These calculated values have been blurred a little, so none is exact

compound  system  method  remark  thermodynamic charge transition level (+1/0) from the valence band [eV]
monoclinic HfO2  substitutional In on the Hf sublattice paired with substitutional Si on the Hf sublattice  approximate HSE06  the host may rearrange around In_Hf–Si_Hf(+1)  -0.01